Machine-learning estimates, not calculations

Q: What does ML-r²SCAN+rVV10 give for Ti3InN(110) grown on Ta3B2(100)?
A: The interfacial work of separation is 4.6 J m-2.

Task: estimate the ML-r²SCAN+rVV10 result for TiC(100) grown on V2AlC(0001).
Answer: interfacial work of separation 4.3 J m-2

Q: What does ML-r²SCAN+rVV10 give for VB(010) grown on MgSb2O6(100) (remark: this method failed a lab check: work of separation)?
A: The interfacial work of separation is 4 J m-2.

Q: What does ML-r²SCAN+rVV10 give for PdSb2(110) grown on CdTe(110) (remark: this method failed a lab check: work of separation)?
A: The interfacial work of separation is 0.8 J m-2.

Task: estimate the ML-r²SCAN+rVV10 result for Hf5Si3(10-10) grown on CdTe(110) (remark: this method failed a lab check: work of separation).
Answer: interfacial work of separation 1.8 J m-2

Task: estimate the ML-r²SCAN+rVV10 result for Pb(100) grown on hexagonal Co(10-11).
Answer: interfacial work of separation 2.2 J m-2

Q: What does ML-r²SCAN+rVV10 give for SrAg5(0001) grown on Mo2N(101)?
A: The interfacial work of separation is 2.7 J m-2.

Q: What does ML-r²SCAN+rVV10 give for R-3m Bi2Se3(0001) on Ia-3 Y2O3(110)?
A: The interfacial work of separation is 0.5 J m-2.

Task: estimate the ML-r²SCAN+rVV10 result for the interface between Pt(111) and Ta2Si(112) (CuAl2 structure) (remark: this method has passed no lab check, and failed one on pairs that react).
Answer: interfacial work of separation 4.9 J m-2

Task: estimate the ML-r²SCAN+rVV10 result for P4/mmm TiAl(001) on Fm-3m MgSe(100) (remark: this method failed a lab check: work of separation).
Answer: interfacial work of separation 2.3 J m-2

Task: estimate the ML-r²SCAN+rVV10 result for Nb2GaC(0001) grown on ThN(111).
Answer: interfacial work of separation 3.6 J m-2

Task: estimate the ML-r²SCAN+rVV10 result for MoSi2(101) grown on Cu6Sn5(001).
Answer: interfacial work of separation 2.4 J m-2

Q: What does ML-r²SCAN+rVV10 give for the interface between Pt3Sn(111) and Mo-ended Mo3Si(110) (A15 structure) (remark: this method has passed no lab check, and failed one on pairs that react)?
A: The interfacial work of separation is 4 J m-2.

Q: What does ML-r²SCAN+rVV10 give for TaNi3(100) grown on Pb(100)?
A: The interfacial work of separation is 2.3 J m-2.

Task: estimate the ML-r²SCAN+rVV10 result for I4/mcm CuAl2(211) on Fm-3m Pd(111).
Answer: interfacial work of separation 4.5 J m-2

Q: What does ML-r²SCAN+rVV10 give for the interface between Ru(0001) and Li3PO4(010) (lithiophosphate structure) (remark: this method failed a lab check: a work of adhesion's change between two substrates)?
A: The interfacial work of separation is 0.8 J m-2.

Task: estimate the ML-r²SCAN+rVV10 result for TaNi2(001) grown on MgTe2O5(001) (remark: this method failed a lab check: work of separation).
Answer: interfacial work of separation 1.1 J m-2

Q: What does ML-r²SCAN+rVV10 give for Rh(111) grown on ZnSnF6(11-20) (remark: this method failed a lab check: work of separation)?
A: The interfacial work of separation is 0.7 J m-2.

Task: estimate the ML-r²SCAN+rVV10 result for the interface between Pd(111) and BaWO4(101) (scheelite structure) (remark: this method failed a lab check: a work of adhesion's change between two substrates).
Answer: interfacial work of separation 0.7 J m-2

Task: estimate the ML-r²SCAN+rVV10 result for ThN(111) grown on DyH2(111).
Answer: interfacial work of separation 2.4 J m-2

Q: What does ML-r²SCAN+rVV10 give for Im-3m Na(110) on Fd-3m YIr2(110)?
A: The interfacial work of separation is 1.6 J m-2.

Task: estimate the ML-r²SCAN+rVV10 result for SrBiO3(011) grown on TiS2(0001).
Answer: interfacial work of separation 0.5 J m-2

Task: estimate the ML-r²SCAN+rVV10 result for Pb(001) on CaMoO4(112) (scheelite structure) (remark: this method failed a lab check: a work of adhesion's change between two substrates).
Answer: interfacial work of separation 0.4 J m-2

Q: What does ML-r²SCAN+rVV10 give for Dy(0001) grown on LiGa(111)?
A: The interfacial work of separation is 1.7 J m-2.

Task: estimate the ML-r²SCAN+rVV10 result for PtSe2(0001) grown on hexagonal ZnS(0001)A (remark: this method failed a lab check: work of separation).
Answer: interfacial work of separation 0.3 J m-2

Q: What does ML-r²SCAN+rVV10 give for P4/mbm Ta3B2(111) on I4/mmm Pt2Si(112)?
A: The interfacial work of separation is 4 J m-2.

Q: What does ML-r²SCAN+rVV10 give for Mo5Ge3(101) grown on AlN(11-20) (remark: this method failed a lab check: work of separation)?
A: The interfacial work of separation is 2.4 J m-2.

Q: What does ML-r²SCAN+rVV10 give for Ge(110) grown on TiNiSn(100)?
A: The interfacial work of separation is 2.3 J m-2.

Task: estimate the ML-r²SCAN+rVV10 result for monoclinic BiVO4(11-1) grown on RbCl(100).
Answer: interfacial work of separation 0.4 J m-2

Task: estimate the ML-r²SCAN+rVV10 result for Mo2N(001) grown on Cs(110).
Answer: interfacial work of separation 0.8 J m-2

Q: What does ML-r²SCAN+rVV10 give for V2O5(001) grown on HfGeO4(112)?
A: The interfacial work of separation is 0.6 J m-2.

Q: What does ML-r²SCAN+rVV10 give for TaON(100) grown on LiI(111)?
A: The interfacial work of separation is 0.5 J m-2.